Formula; Space group; Theory; Predicted energy band gap [eV]
monoclinic AgCuCl4; C2/c; ML-hybrid DFT (HSE06); 1.0
C14H16N6O2; Cc; ML-G0W0 with spin-orbit coupling; 5.2